Estimated by a model fitted to DFT

Compound & Symmetry & System & Method & Remark & Result \\
\hline
SiC & P63mc & silicon-vacancy-assisted migration of silicon-site nitrogen, 4H, net charge 0 & ML-estimated HSE06 hybrid DFT & - & migration barrier 7.11 eV \\
monoclinic HfO2 & P21/c & complex of an interstitial nitrogen atom and hafnium-site scandium & estimated HSE06 hybrid DFT & shallow levels aren't counted & transition level above valence band (-2/-4) 3.94 eV \\
α-Al2O3 & R-3c & Mo on Al's site next to interstitial Cl & ML-HSE06 hybrid DFT & shallow levels aren't counted & transition level below conduction band (-1/-2) 1.42 eV \\